Estimates, from a fitted model

# ML-estimated band gap energy [eV]; ML-estimated thermal conductivity [W/m·K]; ML-estimated volume per atom [Å³]; ML-estimated Hill shear modulus [gigapascals]
AgGaSiS₄ (space group I-4, #82): 3.43, 0.9, 21, 21
MgNa₂SnS₄: 2.85, 1.6, 23, 15
RbCl₀.₉₅F₀.₀₅: 8.29, 1.9, 35, 7.8
Ba₂GaClO₃: 4.55, 1.9, 19.1, 32
LiCdAs: 0.60, 4.4, 20, 34
C₂Se₄S₃N₄: 2.36, 2.1, 19.8, 7.0
Sr₃(OF)₂: 6.69, 3.6, 17.0, 44
ScAgZrS₄: 1.63, 1.5, 22, 25
Y₀.₇₅Al₀.₂₅VO₃: 1.49, 4.7, 11.1, 80
Cs₃Nb₂AsSe₁₀.₇₈S₀.₂₂: 1.39, 0.53, 31, 9
Rb₂PdN₂: 1.26, 2.2, 23, 14
Na₂Bi₈Se₁₃: 0.49, 0.69, 28, 18
Na₀.₉₇K₀.₀₃NbO₃: 3.45, 3.0, 12.1, 53
Ho₀.₉₄Tm₀.₀₆N: 1.78, 6.2, 14.4, 130
Be₀.₉₅Mn₀.₀₅Te: 2.54, 17, 22, 36
SrSbBr₀.₂₅I₀.₇₅O₂: 3.16, 1.0, 22, 19
KPrZnS3: 3.10, 1.3, 25, 20
PbBrCl: 3.99, 0.51, 27, 11
Gd₀.₉Eu₀.₁H₃O₃: 5.56, 2.7, 9.0, 31
Tl₂GeCu₂Se₄ (space group P4₂/mcm, #132): 1.24, 0.60, 24, 15
BaGeSr: 0.72, 0.79, 36, 15
Sr2CdTeS6: 2.17, 0.8, 25, 20
Cd0.4Zn0.6Se: 2.18, 3.1, 25, 22
Zn3B2Cl12: 6.14, 1.0, 25, 6.5